TeNi2Zn (space group I4/mmm, no. 139) by ML-HSE06 => predicted band gap 0.00 eV
ScRuGe (space group P-62m, no. 189) by ML-r2SCAN, quasi-harmonic to first order => direction-averaged linear expansion coefficient α_L(300 K) computed with the r2SCAN functional 8.8 ppm/K
NaTbSe2 (space group R-3m, no. 166) by ML-r2SCAN+rVV10 => hole effective mass m_p* 0.79 m₀
Bi2Mg4O9 (space group P-3c1) by ML-GW (G₀W₀@r2SCAN) => predicted band gap 3.26 eV
(001) Y19SbTe3Se7 surface (space group P2_1/c, no. 14) by ML-r²SCAN => specific surface energy 0.87 J/m^2
silicon barium zirconium oxynitride glass (Ba/(Si+Ba+Zr) = 0.19, Zr/(Si+Ba+Zr) = 0.04, N/(N+O) = 0.19) by ML-r²SCAN (remark: a learned potential made the glass) => static dielectric constant 7.7
junction between GaAs and ZnTe0.5S0.5 on GaAs(001) by ML-HSE06 + spin-orbit coupling (remark: this method failed a lab check) => ΔE_v (GaAs relative to ZnS0.5Te0.5) 0.37 eV
KBr(100) with a B6O(01-12) overlayer by ML-r2SCAN+rVV10 (remark: this method failed a lab check) => work of separation 0.67 J/m^2